According to ML-DFT-r2SCAN, Nb₆V₃Ni₃C₂ (Imm2) has a B_0 of 223 GPa.
According to ML-DD-RSH-CAM, interstitial O in Sr2GeO4 (P21/c) (remark: further charges may be stable) has a donor level (0/+) above E_v of 2.41 eV.
At the ML-r2SCAN+rVV10 level, the Ir(111)/1L WSSe (S side down) contact shows an unrelaxed separation energy per unit area of 1.19 J/m2.
At the ML-DFT-r2SCAN level, the (112) surface plane of Sm₂CuGe₂O₈ (Cm) (remark: 4f levels left out) shows an E_vac − E_VBM of 6.25 eV.
At the ML-r2SCAN+rVV10 with HSE06 band edges level, Ti(0001) on NaF(001) (rock salt structure) shows an electron barrier height of 1.82 eV.
According to an ML model of a dielectric-dependent hybrid+SOC, a β-(Al₀.₆₂₅Ga₀.₃₇₅)₂O₃/β-(Al₀.₃₇₅Ga₀.₆₂₅)₂O₃ heterostructure, coherently strained to (001)-oriented β-AlGaO₃ (remark: this method failed a lab check) has a VBO (β-Al₁.₂₅Ga₀.₇₅O₃ relative to β-Al₀.₇₅Ga₁.₂₅O₃) of -0.14 eV.
At the ML-r2SCAN+rVV10 level, amorphous bismuth germanium lanthanum oxide (Ge/(Bi+Ge+La) = 0.28, La/(Bi+Ge+La) = 0.26) (remark: a learned potential made the glass) shows an elastic modulus (E) of 54 GPa.
According to ML-HSE06+SOC, a GaSb/InAlAs (In content 18.75%) heterostructure, coherently strained to (001)-oriented InP (remark: this method failed a lab check) has a VBO (GaSb relative to In₀.₁₈₇₅Al₀.₈₁₂₅As) of 1.22 eV.
According to ML-GW (G0W0 from r2SCAN), Sr₂Al₂SbAsO₂ (P6₃mc) has an estimated energy band gap of 2.44 eV.
At the ML-DFT-r2SCAN level, the (11-20) surface plane of Ti₄Cu₂B₁₂Mo₃ (P6₃) shows an E_vac − E_F of 4.48 eV.
According to ML-r2SCAN+rVV10 with HSE06 band edges, NaBr(100) (Fm-3m) deposited on TaON(11-1) (P2₁/c) has a VBO (NaBr relative to TaON) of -0.32 eV.
According to ML-DFT-r2SCAN, the (101) surface of Ba3SnGe3Se (Fmm2) has an E_surf of 0.42 J/m2.
According to ML-r2SCAN+rVV10, the CoP₂ bilayer (remark: this method failed a lab check) has an interlayer separation energy of 0.515 J/m2.
At the ML model of a dielectric-dependent hybrid+SOC level, a BaTiO₃/NaTaO₃ heterostructure, coherently strained to (001)-oriented SrTiO₃ (remark: this method failed a lab check) shows a VBO (BaTiO₃ relative to NaTaO₃) of 0.69 eV.
According to ML-DFT-r2SCAN, Mg₃GeSb₄(PrF₄)₄F₁₈ (P1) has an electronic contribution to the dielectric constant from r2SCAN of 2.46.
At the ML-r2SCAN+rVV10 level, NaHg₄BiSb₄ (P2/m) shows a modulus of rigidity (G) of 14.3 GPa.
According to ML-DFT-r2SCAN, the (111) surface plane of Nb₆FeNi (Pm-3) has an E_surf of 2.47 J/m2.
According to ML-r2SCAN+rVV10, Sc₄H₁₀O (P1) has an effective mass of electrons of 1.16 m_e.
According to ML-r2SCAN+rVV10, VPH₄C₈N₄O₄ (C2/c) has an effective mass of electrons of 10.1 m_e.
According to ML-DFT-r2SCAN, Pt₂Ga₂Zn (P-3m1) has a ΔE_f of -0.60 eV/atom.
At the ML-r2SCANh level, BaMgBi4O8 (P-1) (remark: without LO-TO splitting) shows a maximum zone-center phonon frequency (no LO-TO splitting) of 665 cm-1.
According to ML-DFT-r2SCAN, amorphous gallium zinc silicon oxide (Zn/(Ga+Zn+Si) = 0.13, Si/(Ga+Zn+Si) = 0.1) (remark: a learned potential made the glass) has a dielectric constant κ (static) of 10.5.
At the ML-DFT-r2SCAN level, SrCa₇Mn₁₅BeP₁₆ (P3m1) shows a B_0 of 66 GPa.
At the ML-r2SCAN+U and HSE06 level, Mg₃Mo₂O₇ (Cc) shows an ε_∞ of 4.73.